Formula & Functional & Remark & Work of adhesion W$_{ad}$ (at most 2γ_metal) [J m-2] \\
\hline
Ni(001)–Y$_2$Si$_2$O$_7$(110) interface & ML-r²SCAN+rVV10 & this method failed a lab check & 1.32 \\
Pb(001)–LaScO$_3$(001) interface & ML-r²SCAN+rVV10 & this method failed a lab check & 0.54 \\
NiAl(110)–C-terminated Ti$_3$AlC(001) interface & ML-r²SCAN+rVV10 & this method failed a lab check & 2.89 \\
Pb(111)–BaF$_2$(111) interface & ML-r²SCAN+rVV10 & this method failed a lab check & 0.292 \\
K(110)–NbN(110) interface & ML-r²SCAN+rVV10 & this method failed a lab check & 0.262 \\
Y(0001)–WSi$_2$(001) interface & ML-r²SCAN+rVV10 & this method failed a lab check & 2.36 \\
Co(0001)–Pd$_2$Si(11$\bar{2}$1) interface & ML-r²SCAN+rVV10 & this method failed a lab check & 3.49 \\
CuPd(110) on Ta-ended Ta2B(001) (CuAl2 structure) & ML-r²SCAN+rVV10 & this method failed a lab check & 3.95 \\
La(111)–TiSi(001) interface & ML-r²SCAN+rVV10 & this method failed a lab check & 1.71 \\
AgMg(110)–ZnO(10$\bar{1}$0) interface & ML-r²SCAN+rVV10 & this method failed a lab check & 1.64 \\
RuAl(110)–WSi-terminated W$_5$Si$_3$(110) interface & ML-r²SCAN+rVV10 & this method failed a lab check & 4.60 \\
Au(111) on Mg-ended KMgF3(001) (cubic perovskite structure) & ML-r²SCAN+rVV10 & this method failed a lab check & 0.446 \\
Pt$_3$Sn(111)–S-terminated Ti$_2$SC(0001) interface & ML-r²SCAN+rVV10 & this method failed a lab check & 1.58 \\
TiAl(101)–TaC(110) interface & ML-r²SCAN+rVV10 & this method failed a lab check & 4.07 \\
Sr(001)–Sc$_2$Si$_2$O$_7$(111) interface & ML-r²SCAN+rVV10 & this method failed a lab check & 0.80 \\
Os(0001)–BaF$_2$(111) interface & ML-r²SCAN+rVV10 & this method failed a lab check & 0.58 \\